Sc6Se5Sn in C2/m, (010) surface
functional: ML-r2SCAN meta-GGA
vacuum work function: 3.2 eV

K4Ta12S27I2Br26 in P-1
functional: ML-r2SCAN+rVV10
hole eff. mass: 8 m_e

Ti(10-11)/HfS2 monolayer junction
functional: ML-r2SCAN+rVV10
ideal work of separation (unrelaxed): 3.3 J/m^2

Co3Ca/SiO2
functional: ML-r2SCAN meta-GGA
remark: a learned potential made the glass
work of separation W_sep without relaxation: 1.9 J/m^2

CaCr2O4 in Pnma, at 300 K
functional: ML-r2SCAN+U
lattice thermal conductivity without isotope scattering: 21 W/mK

S6ScY3 in No. 11, point defect Br_S, in the growth that favours it most
functional: ML-r2SCAN with HSE06 band edges
remark: further charges may be stable
formation energy with the Fermi level at midgap: -0.8 eV

Pd2YZr3 in No. 191
functional: ML-r2SCAN meta-GGA
plasma frequency: 3.2 eV

BAs in P63mc, As vacancy, in the growth that favours it most
functional: ML-r2SCAN with HSE06 band edges
remark: further charges may be stable
formation energy with the Fermi level at midgap: 4.5 eV

largely disordered Lu3Nb/SiO2
functional: ML-r2SCAN meta-GGA
remark: a learned potential made the glass; this method failed a lab check
Φm,eff: 3.2 eV

Bi(0001)–spinel-structured MgAl2O4(001) interface
functional: ML-r2SCAN+rVV10
remark: this method failed a lab check
interfacial cleavage energy: 0.3 J/m^2

Zn0.375Cd0.625Se/InP on GaP0.5Sb0.5(001)
functional: ML-HSE06 with spin–orbit coupling
remark: this method failed a lab check
valence band offset (first layer relative to the second layer): -0.3 eV

FeO10Pd9 in No. 10
functional: ML-r2SCAN+U
ΔHf: -0.8 eV per atom

B6Ge2O16Sr3 in No. 2, (001) face, from the bulk band edges
functional: ML-r2SCAN meta-GGA
E_vac − E_VBM: 6.9 eV

TaN(100)/InSe monolayer junction
functional: ML-r2SCAN+rVV10
ideal work of separation (unrelaxed): 2.6 J/m^2

Ca2Na3S6Ta in No. 12
functional: ML-HSE06 hybrid DFT
estimated band gap: 2.5 eV

β-Al1.25In0.25Ga0.5O3–β-AlGa0.5In0.5O3 heterointerface (substrate: β-Al0.75Ga1.25O3(001))
functional: an ML model of a dielectric-dependent hybrid with spin–orbit coupling
remark: this method failed a lab check
conduction band offset (second layer relative to the first layer): -0.6 eV

TaNbPd in I4mm
functional: ML-r2SCAN meta-GGA
ΔHf: -0.2 eV per atom

Cd(0001) on NiSi2(111) (fluorite structure)
functional: ML-r2SCAN+rVV10
remark: this method failed a lab check
interfacial cleavage energy: 1.3 J/m^2

GaSb(110) on ScPO4(100)
functional: ML-r2SCAN+rVV10
remark: this method failed a lab check
work of separation (WoS): 0.5 J/m^2

Ce2Ni3Si5 in No. 72, (010) face
functional: ML-BEEF-vdW, on RPBE's structures
E_ads(O) from BEEF-vdW: -1.7 eV

La2Ga6Te7Se6 in P1, at 300 K
functional: ML-r2SCAN+rVV10
lattice thermal conductivity without isotope scattering: 1.0 W/mK

ErAu contact to Si(001), with S segregated at the interface
functional: ML-r2SCAN with HSE06 band edges
remark: this method failed a lab check; 4f levels left out
Ec − EF at the interface: 0.2 eV

As2Cs2KLu in No. 72, at 300 K
functional: ML-r2SCAN+rVV10
lattice thermal conductivity without isotope scattering: 0.8 W/mK

a-Ba0.11Sb0.26Te0.63
functional: ML-r2SCAN+rVV10
remark: a learned potential made the glass
dens.: 5.7 g/cm³